| Formula | Functional | Remark | Mass density ρm [g cm⁻³] |
|---|---|---|---|
| amorphous Co57Nb43 oxide | ML-r2SCAN+rVV10 | a learned potential made the glass | 4.92 |
| glassy zinc oxynitride (N/(N+O) = 0.61) | ML-r2SCAN+rVV10 | a learned potential made the glass | 5.35 |
| glassy B0.49Si0.44P0.07O1.79 | ML-r2SCAN+rVV10 | a learned potential made the glass | 2.07 |
| amorphous Ga43Zn43Sn14 oxide | ML-r2SCAN+rVV10 | a learned potential made the glass | 5.62 |